Compound & Space group & Functional & Result \\
\hline
TiNbMoCo & F-43m & ML-r2SCAN & Drude plasma energy ħΩ_p 3.58 eV \\
Ca8InGa2 & C2/m & ML-r2SCAN & Drude plasma energy ħΩ_p 1.65 eV \\
LaSc5In3 & P6_3/mcm & ML-r2SCAN & Drude plasma energy ħΩ_p 2.10 eV \\
Co6Zn2IrN & P4/mmm & ML-r2SCAN & Drude plasma energy ħΩ_p 3.31 eV \\
V12NiSi3 & Pmmm & ML-r2SCAN & Drude plasma energy ħΩ_p 2.25 eV \\
Rh2IrFe8 & Immm & ML-r2SCAN & Drude plasma energy ħΩ_p 4.51 eV \\
Hf6FeIr3Rh2 & P-3m1 & ML-r2SCAN & Drude plasma energy ħΩ_p 4.31 eV \\
BaFeSn2Si & I4mm & ML-r2SCAN & Drude plasma energy ħΩ_p 2.53 eV \\
Zr2Ti2Zn & C2/c & ML-r2SCAN & Drude plasma energy ħΩ_p 1.94 eV \\
Sr2GaIn3 & Cm & ML-r2SCAN & Drude plasma energy ħΩ_p 2.69 eV \\
LuCo5Se10 & P-4m2 & ML-r2SCAN & Drude plasma energy ħΩ_p 1.98 eV \\
Ca2VGa3 & Cmcm & ML-r2SCAN & Drude plasma energy ħΩ_p 2.16 eV \\
Zr3Ni4Ge4 & R-3m & ML-r2SCAN & Drude plasma energy ħΩ_p 2.32 eV \\
VNi4Zn2Ga & P4/mmm & ML-r2SCAN & Drude plasma energy ħΩ_p 3.50 eV \\
Li2RhIn & F-43m & ML-r2SCAN & Drude plasma energy ħΩ_p 6.45 eV \\
Mg2VAu8 & C2/m & ML-r²SCAN, from the Fermi surface & mean plasma frequency 3.44 eV \\
HfTi7Ge2C6 & I4/m & ML-r2SCAN & Drude plasma energy ħΩ_p 3.50 eV \\
Mg6CrNi5 & Immm & ML-r2SCAN & Drude plasma energy ħΩ_p 3.92 eV \\
BaSr6Mg6 & Immm & ML-r2SCAN & Drude plasma energy ħΩ_p 2.80 eV \\
V5Re4GePd3 & P-3m1 & ML-r2SCAN & Drude plasma energy ħΩ_p 3.06 eV \\
Pd6Cu7 & P63/mmc & ML-r²SCAN, from the Fermi surface & mean plasma frequency 4.85 eV \\
TiMo3C4 & C2/m & ML-r2SCAN & Drude plasma energy ħΩ_p 4.76 eV \\
Ba3Pt3In & C2/m & ML-r2SCAN & Drude plasma energy ħΩ_p 2.42 eV \\
SrMgAlInAu4 & C2 & ML-r2SCAN & Drude plasma energy ħΩ_p 4.56 eV \\
U7NbAl21Ni16Sn3 & P6/mmm & ML-r2SCAN & Drude plasma energy ħΩ_p 1.80 eV \\
Fe5Ga3 & Cmmm & ML-r²SCAN+rVV10 & Drude plasma energy ħΩ_p 5.26 eV \\
Sr3Pd3P2 & Cmcm & ML-r²SCAN+rVV10 & Drude plasma energy ħΩ_p 2.31 eV \\
MnVS4 & P2/m & ML-r²SCAN+rVV10 & Drude plasma energy ħΩ_p 1.90 eV \\
MgPd3Zn3 & R-3m & ML-r2SCAN & Drude plasma energy ħΩ_p 6.07 eV \\
Ba21La6O26 & I4/mmm & ML-r²SCAN, from the Fermi surface & mean plasma frequency 2.35 eV \\
Y6BiSe3S2 & C2/m & ML-r²SCAN+rVV10 & Drude plasma energy ħΩ_p 3.30 eV \\
Y2Ir7Al12 & P-6 & ML-r2SCAN & Drude plasma energy ħΩ_p 2.94 eV \\